We used a machine-learned model to estimate what the named method would give for every value below; these are not calculations or measurements. Some random noise has been added.

Surrogate r2SCAN+rVV10 | an overlayer of W(110) on LaScO3(100) with a sheet density of 1.1e15 S atoms per cm² at the buried interface (remark: this method failed a lab check: a work of adhesion's change between two substrates) | relaxed interfacial work of separation | 0.7 J/m2
For reference, the surrogate HSE06 complex binding energy for neutral defects (> 0 is attractive) for an interstitial Zr atom next to H incorporated on the O sublattice in alpha-quartz silicon(IV) oxide (P3_221) is about 2.3 eV.
Using surrogate HSE06, we find that the complex binding energy (energy cost of separating the pair) for neutral defects for the lanthanum-tellurium pair (La_{B}–Te_{As}) in zincblende boron arsenide is 0.83 eV.
[surrogate r2SCAN+rVV10] The relaxed interfacial work of separation for the Mo(110)-on-β-gallia-structured Ga2O3(100) interface carrying 7.1 Cl atoms per square nanometre (remark: this method failed a lab check: a work of adhesion's change between two substrates) is 0.3 J/m2.
The value we adopt for the surrogate r2SCAN dopant segregation energy (best interface site relative to the semiconductor interior, negative if the interface is preferred) of substitutional B on the Ge site at the junction of Mo3Si and Ge(111) (remark: an idealized interface) is -1.0 eV.
For a system consisting of a complex of the H interstitial and a P-on-Si substitution in zinc-blende SiGe (atomically ordered alloy), the surrogate HSE06 binding energy (positive if they attract) (between neutral defects) is about 0.9 eV.
Going by surrogate HSE06, the binding energy E_b for neutral pair from neutral constituents (isolated defects minus complex) for the Al-Co pair (Al_i–Co_i) in rocksalt magnesium oxide should be 3.4 eV.
When a Be–H defect pair (Be_Si–H_Ge) in zinc-blende SiGe (F4̄3m, no. 216, alloy with ordered site occupancy) is treated with surrogate HSE06, the pairing energy (neutral defects, energy cost of separating the pair) is about 1.1 eV.
The surrogate r2SCAN value of the bulk-to-interface segregation energy for the V5Si3 (relaxed from COD 1539602)/SiGe(110) interface with an extra Sc atom between lattice sites (remark: an idealized interface) is -2.5 eV.
The table lists the surrogate HSE06 association energy (neutral pair from neutral constituents, > 0 is attractive) for H substituting for O next to Cr in an interstitial position ($\mathrm{H_{O}}$–$\mathrm{Cr_{i}}$) in wurtzite BeO (P6$_{3}$mc, no. 186) as 4.4 eV.
Going by surrogate r2SCAN, the minimum segregation energy (interface minus semiconductor interior, at the most favourable site) for substitutional Be where Nb0.9Ti0.1O2.45 meets SiGe(100) (remark: an idealized interface; a learned potential made the glass) should be about -1.60 eV.
Based on surrogate HSE06, the binding energy (positive if they attract) (between neutral defects) for a Ti-site vacancy adjacent to the Na interstitial in anatase TiO2 is estimated at 5.2 eV.
Surrogate r2SCAN relaxed interfacial work of separation for a layer of TiAl(101) on a substrate of polar orthorhombic hafnia-structured HfO2(110) with 8.9 atoms of Cl per square nanometre sandwiched between them (remark: not checked against measurements): 0.77 J/m2.
Density functional theory with surrogate HSE06 puts the association energy (neutral defects, positive if bound) for a cadmium–tungsten defect pair (Cd_{Si}–W_{i}) in Si-I at 2.01 eV.
The entry for an overlayer of Cr(110) on LaOBr(001) with Si at 1/3 monolayer coverage at the buried interface (remark: this method failed a lab check: a work of adhesion's change between two substrates) records the surrogate r2SCAN+rVV10 relaxed work of separation (cost per unit area of detaching the film, with the impurity on the more favourable face) as about 0.3 J/m2.
Checked the surrogate HSE06 binding energy of the complex (neutral pair from neutral constituents, energy cost of separating the pair) for interstitial Ag next to interstitial Nb in diamond-cubic Ge (Fd-3m) and got 1.1 eV.
Density functional theory with surrogate HSE06 puts the association energy (energy cost of separating the pair) for neutral defects for Pd_Ge–Vac_O in α-quartz GeO2 at about 3.44 eV.
